The following values are all machine-learning estimates of the named functional's results, rather than calculations or measurements. Some random noise has been added.

The pair stabilization energy (energy saved by combining two neutral defects into a neutral complex) obtained with surrogate HSE06 for a single Hf interstitial directly beside the Pd interstitial in SiGe, ordered as zinc blende (the real alloy is random) is 1.06 eV.
Going by surrogate HSE06, the binding energy (separated minus paired, all defects neutral) for the Ba-on-Si substitution next to the Mn_i defect in Si (Fd-3m) should be 2.5 eV.
The table lists the surrogate HSE06 overall cluster binding energy (all species neutral, positive when more stable than the fully separated parts) for the dopant-decorated vacancy SiZn2V in Ge (Fd-3m) as 1.4 eV.
Surrogate HSE06 predicts the pair binding energy for an extra Al atom on the monolayer and a single Ag adatom on neighbouring sites in monolayer MoS2 (remark: all defects neutral) to be 1.5 eV.
